a-La0.6Zr0.4O1.7 on a GaAs substrate; ML-r2SCAN with hybrid band edges, after melting in r2SCAN (remark: this method failed a lab check); electron tunneling barrier: 1.95 eV
a-GaLaO3 on a monolayer WS2 substrate; ML-r2SCAN with hybrid band edges (remark: a learned potential made the glass; this method failed a lab check); electron tunneling barrier: 2.33 eV
a-La0.7Sc0.3O1.5 on a GaN substrate; ML-r2SCAN with hybrid band edges (remark: a learned potential made the glass; this method failed a lab check); electron tunneling barrier: 1.74 eV
a-Y0.7La0.3O1.09N0.27 on a monolayer WS2 substrate; ML-r2SCAN with hybrid band edges (remark: a learned potential made the glass; this method failed a lab check); electron tunneling barrier: 2.61 eV
a-B0.7Be0.3O1.35 on a 4H-SiC substrate; ML-r2SCAN with hybrid band edges (remark: a learned potential made the glass; this method failed a lab check); electron tunneling barrier: 3.09 eV
a-B0.6Y0.4O1.29N0.14 on a monolayer WS2 substrate; ML-r2SCAN with hybrid band edges (remark: a learned potential made the glass; this method failed a lab check); electron tunneling barrier: 2.73 eV
amorphous Al0.9Mg0.1O1.45 on GaSb; ML-r2SCAN with hybrid band edges (remark: a learned potential made the glass; this method failed a lab check); electron tunneling barrier: 2.31 eV
a-Hf0.6Sc0.4O1.8 on a SiGe3 substrate; ML-r2SCAN with hybrid band edges (remark: a learned potential made the glass; this method failed a lab check); electron tunneling barrier: 2.38 eV
a-SiTiO4 on a GaSb substrate; ML-r2SCAN with hybrid band edges (remark: a learned potential made the glass; this method failed a lab check); electron tunneling barrier: 1.59 eV
a-Hf0.9Zr0.1O2 on a SiGe substrate; ML-r2SCAN with hybrid band edges (remark: a learned potential made the glass; this method failed a lab check); electron tunneling barrier: 1.98 eV
a-Ti0.9Ca0.1O1.9 on a GaN substrate; ML-r2SCAN with hybrid band edges (remark: a learned potential made the glass; this method failed a lab check); electron tunneling barrier: 0.72 eV
a-Ti0.8B0.2O1.38N0.35 on a GaAs substrate; ML-r2SCAN with hybrid band edges (remark: a learned potential made the glass; this method failed a lab check); electron tunneling barrier: 0.51 eV
a-Sc0.8Nd0.2O1.5 on a monolayer MoS2 substrate; ML-r2SCAN with hybrid band edges (remark: a learned potential made the glass; this method failed a lab check; 4f levels left out); electron tunneling barrier: 3.17 eV
a-Sc0.7Nd0.3O1.5 on a monolayer WS2 substrate; ML-r2SCAN with hybrid band edges (remark: a learned potential made the glass; this method failed a lab check; 4f levels left out); electron tunneling barrier: 2.94 eV
amorphous Hf0.6Y0.4O1.8 on SiGe3; ML-r2SCAN with hybrid band edges (remark: a learned potential made the glass; this method failed a lab check); electron tunneling barrier: 2.41 eV
a-Hf0.8Mg0.2O1.8 on a 4H-SiC substrate; ML-r2SCAN with hybrid band edges (remark: a learned potential made the glass; this method failed a lab check); electron tunneling barrier: 0.90 eV
a-Ti0.5Zr0.5O1.71N0.19 on a Ge substrate; ML-r2SCAN with hybrid band edges (remark: a learned potential made the glass; this method failed a lab check); electron tunneling barrier: 1.26 eV
a-AlScO3 on a monolayer MoS2 substrate; ML-r2SCAN with hybrid band edges (remark: a learned potential made the glass; this method failed a lab check); electron tunneling barrier: 2.65 eV
amorphous Al0.5Si0.5N1.17 on 4H-SiC; ML-r2SCAN with hybrid band edges (remark: a learned potential made the glass; this method failed a lab check); electron tunneling barrier: 0.90 eV
a-Hf0.7N0.3O2.15 on a 4H-SiC substrate; ML-r2SCAN with hybrid band edges (remark: a learned potential made the glass; this method failed a lab check); electron tunneling barrier: 0.62 eV
a-SiO0.8N0.8 on an InAlAs2 substrate; ML-r2SCAN with hybrid band edges (remark: a learned potential made the glass; this method failed a lab check); electron tunneling barrier: 2.68 eV
a-Si0.9Lu0.1O1.95 on a 4H-SiC substrate; ML-r2SCAN with hybrid band edges (remark: a learned potential made the glass; this method failed a lab check); electron tunneling barrier: 2.64 eV
a-Sr0.8Al0.2O0.8N0.2 on a 3C-SiC substrate; ML-r2SCAN with hybrid band edges (remark: a learned potential made the glass; this method failed a lab check); electron tunneling barrier: 1.14 eV
amorphous Ti0.9Ta0.1O2.05 on InAs; ML-r2SCAN with hybrid band edges (remark: a learned potential made the glass; this method failed a lab check); electron tunneling barrier: 2.01 eV